{"compound": "Sr2Ca2Sb2S", "space_group": "I4/mmm", "system": "neutral S vacancy, S-rich", "method": "ML-r²SCAN+rVV10", "ΔE_f [eV]": 5.21}
{"compound": "K2HgGeSe4", "space_group": "I-42m", "system": "neutral Se vacancy, Se-rich", "method": "ML-r2SCAN meta-GGA", "ΔE_f [eV]": 1.64}
{"compound": "Pt4Co5Si", "space_group": "P-1", "system": "neutral Co vacancy, Co-rich", "method": "ML-r2SCAN meta-GGA", "ΔE_f [eV]": 1.08}
{"compound": "AcNdH6C2S2O14", "space_group": "Cm", "system": "neutral O vacancy, O-rich", "method": "ML-HSE06 hybrid DFT", "ΔE_f [eV]": 2.63}
{"compound": "Zr2MoC3", "space_group": "C2/m", "system": "neutral Mo vacancy, Mo-rich", "method": "ML-r2SCAN meta-GGA", "ΔE_f [eV]": 3.41}
{"compound": "AgAu5In2", "space_group": "Pbam", "system": "neutral Au vacancy, Au-rich", "method": "ML-r2SCAN meta-GGA", "ΔE_f [eV]": 0.22}
{"compound": "Ag2SnTeS2", "space_group": "Immm", "system": "neutral Ag vacancy, Ag-rich", "method": "ML-r²SCAN+rVV10", "ΔE_f [eV]": 0.45}
{"compound": "Y3MnRu3Si2", "space_group": "P-62m", "system": "neutral Si vacancy, Si-rich", "method": "ML-r2SCAN meta-GGA", "ΔE_f [eV]": 3.11}
{"compound": "Y5CTe5", "space_group": "C2/m", "system": "neutral C vacancy, C-rich", "method": "ML-r2SCAN meta-GGA", "ΔE_f [eV]": 1.26}
{"compound": "Al5CN4", "space_group": "R3m", "system": "neutral N vacancy, N-rich", "method": "ML-r2SCAN meta-GGA", "ΔE_f [eV]": 3.52}
{"compound": "iron phosphate (FePO4)", "space_group": "P3121", "system": "neutral P vacancy, P-rich", "method": "ML-r2SCAN meta-GGA", "ΔE_f [eV]": 12.07}
{"compound": "Sc5Ge4", "space_group": "C2/m", "system": "neutral Sc vacancy, Sc-rich", "method": "ML-r2SCAN meta-GGA", "ΔE_f [eV]": 2.46}